Surrogate-model predictions

When vanadium migration by the vacancy mechanism in SiC (F-43m) (3C, on C's site, paired with a vacancy of C, charge -1) is calculated with surrogate hybrid DFT (HSE06), the migration barrier is 4.39 eV.
When interstitial Ti atoms in the +4 charge state in tetragonal ZrO2 is calculated with ML-estimated HSE06, the hopping barrier for long-range diffusion is 2.39 eV.
We ran ML-estimated HSE06 on S_i carrying total charge 0 in rhombohedral LaAlO3 and found that its migration barrier is 1.29 eV.
When interstitial He, q = 0 in ZnTe (zinc-blende) is calculated with surrogate r2SCAN, the rate-limiting migration barrier is 0.61 eV.
We ran ML-predicted r2SCAN on vacancy-assisted Sb on Ti sites (with V_Ti) carrying total charge -3 in TiO2 (anatase) and found that its migration barrier is 2.72 eV.
We ran ML-estimated r2SCAN on Br atom at an interstitial site carrying total charge +1 in rutile GeO2 and found that its migration enthalpy is 0.64 eV.
We ran ML-estimated HSE06 on F_i carrying total charge +1 in GaN (wurtzite) and found that its migration barrier is 2.16 eV.
We ran estimated r2SCAN on Pt_Si–V_Si pair in TiSi2 (Fddd) (C54) and found that its migration enthalpy is 1.47 eV.
When interstitial Ru diffusion in BAs (F-43m) (zinc-blende, charge +1) is calculated with surrogate r2SCAN, the rate-limiting migration barrier is 1.85 eV.
When vacancy-mediated Te_O (V_O partner), q = 0 in Al2O3 (R-3c) (corundum) is calculated with ML-r2SCAN, the migration energy is 5.14 eV.
We ran ML-r2SCAN on Ar(i) with charge +2 in InP (zinc-blende) and found that its migration enthalpy is 1.38 eV.